Crystal	Method	Remark	Result
tetragonal TiAl3(001)/tetragonal Gd2BiO2(101)	ML-r²SCAN+rVV10	this method failed a lab check	work of separation (WoS) 1.73 J/m^2
tetragonal HfGeO4(001)/orthorhombic Ca3Ti2O7(100), fit 2	ML-r²SCAN+rVV10 with HSE06 band edges	-	valence band offset ΔE_v (positive if lower in Ca3Ti2O7) -0.64 eV